README: all listed values are machine-learned estimates of what the stated method would give and should not be cited as calculations or measurements. Some random noise has been added.

The ML-r2SCAN value of the bulk-to-interface segregation energy for interstitial Cl at the interface of amorphous Sc0.9Hf0.1O1.55 on Si(001) (remark: an idealized interface; a learned potential made the glass) is -6.4 eV.
ML-r2SCAN | Sn at a site normally held by Si at the junction of Ni2B and Si(001) (remark: an idealized interface) | segregation energy (energy change on moving the dopant from inside the semiconductor to its most stable interface site) | -0.06 eV
The solute segregation energy (energy with the dopant at its preferred interface site less that with it in the semiconductor) obtained with ML-r2SCAN for one S atom in an interstitial position at the NiB (relaxed from COD 9008947)/Si(110) interface (remark: an idealized interface) is about -3.48 eV.
We report the ML-r2SCAN dopant segregation energy (best interface site relative to the semiconductor interior, negative if the interface is preferred) for the Cr3Ge/SiGe(001) heterointerface hosting the Ni_i defect (remark: an idealized interface) as -2.21 eV.
For a substitutional Be atom at the interface of Ge(001) with an overlayer of Ni3Ge (remark: an idealized interface), the dopant segregation energy expected from ML-r2SCAN is about -1.2 eV.
For As on the Si sublattice at the interface of SiGe(110) with an overlayer of Cu (remark: an idealized interface), the minimum segregation energy (interface minus semiconductor interior, at the most favourable site) expected from ML-r2SCAN is -0.7 eV.
Note that the ML-r2SCAN best-site segregation energy (interface minus semiconductor interior) for one Ta atom in an interstitial position at the buried interface of CaGe (CrB type)-covered Si(001) (remark: an idealized interface) is -1.0 eV.
The ML-r2SCAN data give the best-site segregation energy (interface minus semiconductor interior) for TaMoN (relaxed from COD 1525430) on SiGe(110) with one Zn atom in place of a host Si atom at the interface (remark: an idealized interface) as -0.43 eV.
